Machine-learning estimates, not calculations

Q: What does ML-estimated r2SCAN+rVV10 give for Pt₃Sn(111) deposited on NbN(110) (remark: this method has passed no lab check, and failed one on pairs that react)?
A: The work of separation is 3.27 J/m².